Estimates, from a fitted model

Columns: ML-estimated modulus of rigidity [GPa]; ML-estimated mean atomic volume [Å^3]; ML-estimated bulk modulus [gigapascals]; ML-estimated thermal conductivity [W/(m K)]; ML-estimated formation enthalpy [eV/atom]
NaFe0.2Cu0.8As, 21.5, 19.64, 44, 1.9, -0.35
Hf1.98Sc0.02Cu, 55, 18.72, 120, 23, -0.13
Si2NiIr, 95, 13.04, 200, 17, -0.57
GdO2N2, 37.0, 12.71, 90, 3.0, -1.76
CdSb2, 15.9, 31.0, 34, 2.1, -0.03
BaMn0.5Fe0.5Ge, 21.4, 25.6, 37, 1.6, -0.45
Ca2Pt(SH)8, 12.7, 15.97, 27, 1.4, -0.71
LiNiF3 (Pnma), 44.6, 10.01, 80, 3.9, -2.61
Li0.9K0.1F, 38.9, 9.40, 60, 5.2, -3.19
BeIn2O4, 75, 11.15, 180, 12, -2.22
Mn2Zn2Ga, 48.6, 14.72, 80, 17, -0.16
Nb0.97Ta0.03B0.87, 197, 11.70, 260, 72, -0.79
YMg2TaN4 (Pmn21), 72, 13.32, 140, 5.6, -1.40
AgCo, 43.0, 14.32, 130, 50, 0.25
YHf, 33.2, 27.2, 62, 17, -0.07
Sr0.97Ca0.03TiO3, 109, 11.87, 170, 8, -3.47
SiRu3, 118, 13.15, 280, 19, -0.27
Ti0.9Sr0.1C0.99, 161, 11.15, 220, 23, -0.84
Na3GaF6, 25.7, 12.36, 48, 3.0, -3.06
Li3Eu3S2O12, 42.9, 11.72, 90, 4.4, -2.64
Sb0.551Y0.029Bi1.34S3.08, 18.5, 24.9, 34, 0.70, -0.33
SrEu2TlSb3, 21.2, 32.9, 37, 0.8, -1.00
Ti0.9Ni0.1C0.98 (Fm-3m), 182, 10.17, 250, 27, -0.89
Be9Cr2Sb10, 44.5, 19.69, 72, 12, -0.04